# Neural-network predictions for materials that may not exist (not simulated directly)

crystal  symmetry  method  estimated E_gap [eV]
Ta3VIr4  P2/m  ML-r2SCAN meta-GGA  0.00
cesium uranium neptunium oxide CsUNpO₆  Imma, orthorhombic  ML-r2SCAN meta-GGA  0.85
Y-Ti-Cu-Rh compound Y₂₃Ti₂₈Cu₁₅Rh  Pmm2, orthorhombic  ML-r2SCAN meta-GGA  0.00
Sc-Nb-Mg compound ScNb₄Mg  Imm2, orthorhombic  ML-r2SCAN meta-GGA  0.00
W-Re-Rh compound W₂ReRh₃  P2/m, monoclinic  ML-r2SCAN meta-GGA  0.00
NaMnGeO₅  Cmce, orthorhombic  ML-r2SCAN+U  0.51
sodium gold aluminum telluride Na₃Au₂AlTe₆  Pc, monoclinic  ML-r2SCAN+rVV10  0.72
Cs₄Hf₂B₇N₇F₁₂  P3̄, trigonal  ML-r2SCAN meta-GGA  4.64